crystal & symmetry & method & remark & result \\
\hline
amorphous CaO on InAs & - & ML-r2SCAN with hybrid band edges & a learned potential made the glass; this method failed a lab check & ΔEc (insulator minus the semiconductor) 2.76 eV \\
MgTi17Fe4Bi2O46 & C2/c & ML-r2SCAN+U & - & incompressibility 195 GPa \\